Estimated by a model fitted to DFT

| Formula | Space group | System | Theory | Remark | Result |
|---|---|---|---|---|---|
| 4H-SiC | - | Ti_C-C_i complex | estimated HSE06 | shallow levels aren't counted | ε(0/-1) referenced to the valence band edge 2.52 eV |
| monoclinic ZrO2 | - | interstitial Co beside Nb replacing a Zr atom | ML-estimated HSE06 | shallow levels aren't counted | ε(+2/+1) above the valence band maximum 3.5 eV |
| wurtzite AlN | P63mc | complex of lithium substituting for aluminum and molybdenum on the aluminum site | surrogate HSE06 | - | binding energy (positive if they attract) (Li_Al(-2) + Mo_Al(+2) → Li_Al–Mo_Al(0)) 2.3 eV |
| HfO2 | - | N(i) in charge state +1, polar orthorhombic | ML-estimated HSE06 | - | rate-limiting migration barrier 1.51 eV |
| beta-Si3N4 | P63/m | Zr on the Si sublattice and substitutional Re on the Si site on neighbouring sites | surrogate HSE06 | - | binding energy associated with Re_Si(-1) + Zr_Si(-1) → Re_Si–Zr_Si(-2) 0.58 eV |
| C | Fd-3m | interstitial Ti diffusion, diamond-cubic, charge +2 | estimated HSE06 | - | migration barrier 2.27 eV |
| α-Al2O3 | - | interstitial Be beside P at an O site | ML-HSE06 | shallow levels aren't counted | energy of the +3/+2 transition above the valence band top 1.89 eV |
| diamond cubic Si | Fd-3m | interstitial Mn next to interstitial Ni | estimated HSE06 | - | charge-conserving binding energy for Mn_i(+2) + Ni_i(0) → Mn_i–Ni_i(+2) 0.22 eV |